β-Ga2O3/β-Al1.25Ga0.75O3 on β-Ga2O3(−201) | an ML model of a dielectric-dependent hybrid + spin-orbit coupling (remark: this method failed a lab check) | conduction band discontinuity ΔEc (positive if higher in β-Al1.25Ga0.75O3) 1.03 eV
1L GaTe contacted by Co(10-10) | ML-r²SCAN+rVV10 with HSE06 band edges (remark: this method failed a lab check) | barrier height ΦBn 0.61 eV
trigonal CaMg2As2(0001) with a tetragonal Hf2Si(101) overlayer | ML-r²SCAN+rVV10 with HSE06 band edges (remark: this method failed a lab check) | barrier height ΦBn 0.61 eV
amorphous SiO2/HfO2 interface modified by an oxide layer of 75 at.% Mg and 25 at.% V on a cation basis | ML-r2SCAN meta-GGA (remark: a learned potential made the glass; this method failed a lab check; the HfO2 is largely crystalline) | shift in threshold voltage -0.272 V
Ti15Sn8GeO48 (C2), (001)-oriented surface, from the bulk band edges | ML-HSE06 hybrid DFT | VBM depth below vacuum 8.04 eV
amorphous Ta84Si12Zr4 oxide | ML-r2SCAN meta-GGA (remark: a learned potential made the glass) | static relative permittivity 16.2
Ti(0001) on LiNbO3(11−20) (lithium niobate structure) | ML-r²SCAN+rVV10 with HSE06 band edges | barrier height ΦBn 0.69 eV
amorphous AlHfON (33.4 at.% Al, 7.3 at.% Hf, 48 at.% O and 11.3 at.% N) | ML-r²SCAN with HSE06's shift (remark: a learned potential made the glass; this method failed a lab check) | estimated Tauc-plot optical bandgap 4.75 eV
Mn2Ca3Ga (R-3m), (12-32)-oriented surface | ML-r2SCAN meta-GGA | work function Φ 2.82 eV
Sr2Pd10H (Cmm2) | ML-r2SCAN meta-GGA | estimated band gap 0.00 eV
Bi3InSn2Se8 (C2/m), Ni-for-Sn substitution (Ni_Sn) | ML-HSE06 hybrid DFT (remark: further charges may be stable) | donor level (+/0) above Ev 0.08 eV
amorphous Si–O–H (80 at.% Si, 6 at.% O and 14 at.% H, density 2.188 g/cm³) | ML-r²SCAN+rVV10 (remark: a learned potential made the glass) | Young's modulus 92 GPa
body-centered tetragonal In(101) deposited on cubic YbHg(110) | ML-r²SCAN+rVV10 (remark: this method failed a lab check) | interface separation energy 1.53 J m-2
amorphous In–Ge–Se (32 at.% In, 20 at.% Ge and 48 at.% Se) | ML-r2SCAN meta-GGA (remark: a learned potential made the glass) | static relative permittivity 24.6
Zr6Pd7Al16 (Fm-3m), (110)-oriented surface | ML-r²SCAN+rVV10 | work function Φ 4.37 eV
Al3Sc(111)/polar orthorhombic hafnia-structured ZrO2(110) | ML-r²SCAN+rVV10 (remark: this method failed a lab check) | work of interfacial separation per unit area 1.53 J m-2